crystal & method & free energy of segregation to grain boundaries [eV] \\
\hline
Be impurity in Al at T = 900 K & ML-DFT-r2SCAN & -0.37 \\
Sb in Cu at 700 K & ML-DFT-r2SCAN & -0.72 \\
Hg impurity in Au at T = 850 K & ML-DFT-r2SCAN & -0.25 \\
Ru impurity in Rh at T = 650 K & ML-DFT-r2SCAN & -0.10 \\
S in Au at 500 K & ML-DFT-r2SCAN & -0.69 \\
Te impurity in Ni at T = 700 K & ML-DFT-r2SCAN & -0.92 \\
H impurity in Ni at T = 850 K & ML-DFT-r2SCAN & -0.26 \\
N impurity in Pt at T = 500 K & ML-DFT-r2SCAN & -0.40 \\
Li in Ti at 450 K & ML-DFT-r2SCAN & -0.16 \\
S impurity in Au at T = 400 K & ML-DFT-r2SCAN & -0.72 \\
Te impurity in Cu at T = 800 K & ML-DFT-r2SCAN & -0.92 \\
manganese in hexagonal close-packed cobalt at 550 K & ML-DFT-r2SCAN & -0.22 \\
B in W at 500 K & ML-DFT-r2SCAN & -3.41 \\
La in Mo at 500 K & ML-DFT-r2SCAN & -2.16 \\
Be impurity in Au at T = 750 K & ML-DFT-r2SCAN & -0.52 \\
Be impurity in Al at T = 750 K & ML-DFT-r2SCAN & -0.37 \\
Al impurity in Pt at T = 500 K & ML-DFT-r2SCAN & -0.03 \\
In in Au at 650 K & ML-DFT-r2SCAN & -0.25 \\
Hf in Au at 400 K & ML-DFT-r2SCAN & -0.20 \\
Ti in Ru at 800 K & ML-DFT-r2SCAN & -0.28 \\
Mg impurity in Cu at T = 800 K & ML-DFT-r2SCAN & -0.45 \\
Re impurity in Ni at T = 900 K & ML-DFT-r2SCAN & -0.16 \\
Zr impurity in Co at T = 750 K & ML-DFT-r2SCAN & -0.98 \\
Zn in Ta at 650 K & ML-DFT-r2SCAN & -0.81 \\